Machine-learning estimates

crystal & functional & remark & Φ_Bn [eV] \\
\hline
Sc2Pt on a GaN(000-1) substrate & ML-r²SCAN with HSE06 band edges & this method failed a lab check & 0.52 \\
ML WSSe (Se side down)/Zn(10-10) interface & ML-r²SCAN+rVV10 with HSE06 band edges & this method failed a lab check & 1.03 \\